Properties predicted by machine learning for known or invented materials (not calculations):

Calculations on tetragonal CdBi2Se4 (I-4, No. 82) with ML-r2SCAN, quasi-harmonic to first order yield an average linear CTE at 300 K (r2SCAN) of 12.6 ppm/°C.
With an ML model of a dielectric-dependent hybrid + spin-orbit coupling, we obtain for KTaO3/NaSbO3 on Sr0.5Pb0.5Ti0.75Ge0.25O3(001) (remark: this method failed a lab check) a CBM of NaSbO3 relative to KTaO3 of -1.03 eV.
Calculations on monoclinic Cd2GeCN4 (P2_1/c, No. 14) with ML-DFT (r2SCAN) yield an electron band mass of 0.35 mₑ.
With ML-PBEsol + spin-orbit coupling, we obtain for monoclinic CuScTe2 (P2/m, No. 10) a bulk resistivity at room temperature of 53 μΩ-cm.
With ML-HSEsol, we obtain for MgCdSe2 (P-4m2) a clamped-ion dielectric permittivity ε(∞) of 5.05.
Calculations on CaPtO2Sn (Pmma) with ML-hybrid DFT (HSE06) yield a predicted band-gap energy of 0.00 eV.
With ML-r2SCAN with hybrid band edges, we obtain for the a-Sc0.7Zr0.3O1.65/4H-SiC interface (remark: a learned potential made the glass; this method failed a lab check) a conduction-edge offset (Sc0.7Zr0.3O1.65 relative to 4H-SiC) of 0.48 eV.
With ML-DFT (r2SCAN), we obtain for a platinum electrode on a-SiO2 (remark: a learned potential made the glass) a work of separation W_sep without relaxation of 0.38 J/m².